Estimated by a model fitted to DFT

Formula	Theory	Remark	Work of separation [J/m2]
HfSe3(10-1) [P2_1/m]/ZrO2(100) [Pca2_1] junction	surrogate r²SCAN+rVV10	-	0.85
NiFe2O4(100) [Imma] [spinel (110)]/LiAlSi(110) [F-43m] junction	surrogate r²SCAN+rVV10	-	2.39
CsCl(100) [Pm-3m]/KZnF3(100) [Pm-3m] junction	surrogate r²SCAN+rVV10	-	0.5
Ti2GaC(0001) [P6_3/mmc]/Co2AlSi2(11-20) [P-3m1] junction	surrogate r²SCAN+rVV10	-	4.45
Au(001) on LaScO3(010) (orthorhombic perovskite structure)	surrogate r²SCAN+rVV10	this method failed a lab check: a work of adhesion's change between two substrates	1.23
Mo3Si(110) [Pm-3n]/NaCl(110) [Fm-3m] junction	surrogate r²SCAN+rVV10	this method failed a lab check: work of separation	1.01
F-43m CdTe(100) on P-3m1 ZrSe2(0001)	surrogate r²SCAN+rVV10	-	0.27
LaSn3(100) [Pm-3m]/NiB(010) [Cmcm] junction	surrogate r²SCAN+rVV10	-	2.17